A fitted model's guesses

When amorphous Mo26N48H26 at 2.405 g/cm³ is calculated with ML-r2SCAN+rVV10 (remark: a learned potential made the glass), the elastic modulus is 191 GPa.
When Ni2In3 on CdSe(10-10) is calculated with ML-r²SCAN, the interface energy E_int is 0.6 J m-2.
We ran ML-r²SCAN on hexagonal Ca1 O9 P3 Tl1 [P6̄c2, #188] and found that its static dielectric constant ε_0 is 8.
We ran ML-r2SCAN+D3 on amorphous Se24Si18As8Te30S20 (remark: a learned potential made the glass) and found that its E_form is -0.2 eV/atom.
When RhO2 on AlGaN2(0001) is calculated with ML-r²SCAN, the interface energy E_int is -3.5 J m-2.
When single-layer bismuth oxychloride in contact with molybdenum(110) is calculated with ML-r2SCAN+rVV10, the unrelaxed work of adhesion is 0.9 J m-2.
When the (001) face of monoclinic Mn1 O14 Si2 Sr8 [C2/m, #12] (from the bulk band edges) is calculated with ML-HSE, the ionisation energy is 5.1 eV.
We ran ML-r²SCAN on a film of Mo₃Al on a-HfO₂ (remark: a learned potential made the glass) and found that its unrelaxed W_sep is 2.3 J m-2.
We ran ML-HSE on the (210) face of cubic Li1 Pr1 Se2 [Fd3̄m, #227] (from the bulk band edges) (remark: 4f levels left out) and found that its ionisation energy is 5.5 eV.
We ran ML-r2SCAN and r2SCAN+rVV10 on orthorhombic Cs1 La1 Te3 Zn1 [Cmcm, #63] and found that its static dielectric constant ε_0 is 11.
When the a-Sc₀.₉Be₀.₁O₁.₄₅/Si₃Ge insulator-semiconductor interface is calculated with ML-r2SCAN with hybrid band edges (remark: a learned potential made the glass; this method failed a lab check), the conduction band offset (CBO, Sc₀.₉Be₀.₁O₁.₄₅ relative to Si₃Ge) is 1.9 eV.
We ran ML-r²SCAN on cubic O4 Sc1 V2 [Fd3̄m, #227] and found that its Drude plasma frequency is 1.1 eV.
We ran ML-DD-RSH-CAM on the point defect V_{Ag} in orthorhombic Ag2 Al1 Co1 S4 [Cmc2₁, #36] (remark: further charges may be stable) and found that its trap level E_t − E_v (0/-) is 0.2 eV.
When I-42d AgInSe2(101) on R-3m Ba3V2O8(0001) is calculated with ML-r2SCAN+rVV10 with HSE06 band edges, the valence band offset ΔE_v (positive if lower in Ba₃V₂O₈) is 1.1 eV.
When the point defect V_{F} in rhombohedral As1 F6 Rb1 [R3̄m, #166] is calculated with ML-HSE (remark: further charges may be stable), the trap level E_t − E_v (0/-) is 5.5 eV.
We ran ML-r²SCAN on Sc5Bi4Te [P4/mbm] and found that its bulk modulus B is 64 GPa.
We ran ML-r2SCAN with HSE06 band edges on the point defect V_{Sb} in cubic Co1 Sb1 Ti1 [F4̄3m, #216] (in the growth that favours it most) (remark: further charges may be stable) and found that its midgap formation energy is 4.7 eV.
We ran ML-r2SCAN+rVV10 with HSE06 band edges on P6₃mc indium nitride (101̄0)/P2₁2₁2₁ barium metasilicate (001) and found that its valence band offset ΔE_v (positive if lower in BaSiO₃) is 2.2 eV.
We ran an ML model of a dielectric-dependent hybrid + spin-orbit coupling on strontium titanate/BiAlO₃, coherently strained to (001)-oriented LaAlO₃ (remark: this method failed a lab check) and found that its valence band offset ΔE_v (positive if lower in BiAlO₃) is -0.7 eV.
When the (102) surface of CuPt3Pb4 [P21/m] is calculated with ML-RPBE, the OH adsorption energy using the revised PBE functional of Hammer, Hansen and Nørskov is 0.4 eV.
We ran ML-r2SCAN+rVV10 on Pnma SrCaSn(001) deposited on P2₁3 rhodium silicide (110) (remark: this method failed a lab check) and found that its ideal work of separation (W_sep) is 2.0 J m-2.
We ran ML-r2SCAN+rVV10 on amorphous Zn56As34Si10 oxide (remark: a learned potential made the glass) and found that its E_form is -1.8 eV/atom.
We ran ML-r²SCAN on orthorhombic Ga1 Ni1 Pd1 Sc1 [Pmn2₁, #31] and found that its rigidity modulus is 39 GPa.
When trigonal Cu1 O6 Sb1 Ti2 [P31m, #157] is calculated with ML-HSE, the predicted bandgap is 2.3 eV.
We ran ML-r2SCAN with hybrid band edges on the a-Hf₀.₈La₀.₂O₁.₃₈Ba₀.₃₅/4H-SiC insulator-semiconductor interface (remark: a learned potential made the glass; this method failed a lab check) and found that its conduction band offset (CBO, Hf₀.₈La₀.₂O₁.₃₈Ba₀.₃₅ relative to 4H-SiC) is 0.3 eV.
When Ac2H5N3 [C222] is calculated with ML-r2SCAN+rVV10, the conduction-band effective mass is 0.5 mₑ.
When cubic Ni2 Pt3 [Pm3̄n, #223] is calculated with ML-r²SCAN, the Drude plasma frequency is 5.6 eV.
When cubic Gd1 Pt1 [Pm3̄m, #221] is calculated with ML-GGA-PBEsol, the electron-phonon resistivity at 300 K is 16 micro-ohm cm.
We ran ML-r2SCAN+rVV10 on I4/mmm Ba₂ZrO₄(001) deposited on P4/nmm lanthanum fluorosulfide (001) (remark: this method failed a lab check) and found that its ideal work of separation (W_sep) is 0.5 J m-2.
We ran ML-HSE on amorphous As59La28Mg13 oxide (remark: a learned potential made the glass) and found that its predicted band gap including tail states is 4.9 eV.
When melt-quenched amorphous SiTiOxNy (Si:Ti = 78:22, O:N = 27:73) is calculated with ML-r2SCAN+rVV10 (remark: a learned potential made the glass), the E_form is -1.6 eV/atom.
When the (150) face of orthorhombic Co3 Sr2 [Cmce, #64] is calculated with ML-RPBE, the H adsorption energy (RPBE) is -0.5 eV.